Estimates, from a fitted model

ML-estimated Poisson ratio:
V0.84Mo0.16O2 is 0.30
Rb2AlF5 (rubidium pentafluoroaluminate) is 0.25
La2AsNi9 is 0.32
La3Sb5O12 is 0.27
Sr3NdNi2O7 is 0.28
Li2CuPt14 is 0.34
Al0.8Co6.32W0.264Mo0.616 is 0.29
Hf2InAg (P6_3/mmc, hexagonal) is 0.32
TiC0.784N0.196 is 0.18
Gd1.95Dy0.05SrAl2O7 is 0.24
Yb2Zr2O7 is 0.27
PbMg(ZrO3)2 is 0.27
Fe0.8Mn0.2Pt is 0.31
W0.95Mo0.05C1.007 is 0.19
GdAs2S3BrO13 is 0.27
YbH4Br3O11 is 0.27
AlSi2B is 0.23
N4Si is 0.23
PdN2 (palladium pernitride) is 0.26
YGe2 is 0.31
Mg6Zr9Ni2Pt is 0.32